Values estimated by a neural network for real and hypothetical materials (not calculations):

crystal, symmetry, method, predicted band gap [eV]
InZr2SiN5, "P2, monoclinic", ML-HSEsol, 2.37